Surrogate-model predictions

Compound & Functional & Remark & W_sep [J m-2] \\
\hline
cubic Pt(111) on a cubic Ba2MgWO6(111) substrate & estimated r2SCAN+rVV10 & this method failed a lab check: work of separation & 1.32 \\